Estimates for ideal, clean interfaces

At the ML-estimated r2SCAN+rVV10 level, Pnnm FeP2(010) on Aea2 Si2CN4(100) shows a work of interfacial separation of 1.28 J m-2.
According to ML-estimated r2SCAN+rVV10, a film of tetragonal Zr2Ni (110) on hexagonal FeSn (10-10) has a work of interfacial separation of 3.54 J m-2.
At the ML-estimated r2SCAN+rVV10 level, HfC (001) (rock salt structure) covered by CuPd (110) (remark: this method has passed no lab check, and failed one on pairs that react) shows a work of separation (WoS) of 2.85 J m-2.
According to ML-estimated r2SCAN+rVV10, Cmcm NiB(010) on Imm2 Cu2GeTe3(010) has a work of interfacial separation of 1.17 J m-2.